Calculated results with some random noise added

At the approximate HSE06 level, substitutional C on the O sublattice beside a Ba_Hf substitution in monoclinic HfO2 (space group P21/c) (remark: the host may rearrange around Ba_Hf(0)) shows a charge-neutral pair binding energy of 4.71 eV.